Surrogate-model predictions

Within ML-estimated HSE06, the Y_Hf-N_i complex in monoclinic HfO2 (remark: shallow levels aren't counted) is found to have a CBM-referenced depth of ε(+2/+1) of 4.45 eV.